a-Al-Si-Ta-Y-O (cation ratio Al:Si:Ta:Y = 32:32:28:8) was studied in ML-HSE06 (remark: a learned potential made the glass), where its predicted band gap E_g including band-tail states equals 5.06 eV.